# Output of a DFT surrogate for known or invented materials (not first-principles results)

Nb(110) contact to single-layer arsenene | ML-r2SCAN+rVV10 with HSE06 band edges (remark: this method failed a lab check) | n-type Schottky barrier 0.86 eV
InxAl1−xAs (x = 0.1875)/In0.125Ga0.875As0.8125P0.1875 heterojunction, strained to Al0.1875Ga0.8125P (001) | ML-HSE06+SOC (remark: this method failed a lab check) | electron barrier from the first layer into the second layer 0.33 eV
Sr in hcp Co at 650 K | ML-r2SCAN | free energy of grain boundary segregation -1.86 eV
CrF4 in P21/c | ML-r2SCAN+U | electron effective mass 24.8 m₀
monoclinic Cr2 F14 Mg2 Na1 in #12 | ML-r2SCAN+U (remark: without LO-TO splitting) | ω_max(Γ) 711 cm⁻¹
tetragonal Cr1 Cu2 S4 Si1 in #121 | ML-r2SCAN+rVV10 | hole eff. mass 1.73 m₀
crystalline TlOs/a-HfO2 stack | ML-r2SCAN (remark: a learned potential made the glass; this method failed a lab check) | metal gate effective work function 4.16 eV
monoclinic Br4 Mn1 Rb1 in #15 | ML-r2SCAN+rVV10 | formation enthalpy -1.30 eV atom⁻¹